At the ML-r2SCAN+rVV10 level, two-layer Sb4Te3Se3 (remark: this method failed a lab check) shows a work of separation of 0.31 J m⁻².

According to ML-r2SCAN+rVV10, two-layer CdAsS3 (remark: this method failed a lab check) has a work of separation of 0.25 J m⁻².

At the ML-r2SCAN+rVV10 level, two-layer MnCl2 (remark: this method failed a lab check) shows a work of separation of 0.19 J m⁻².

At the ML-r2SCAN+rVV10 level, bilayer SiS2 (remark: this method failed a lab check) shows a work of separation of 0.23 J m⁻².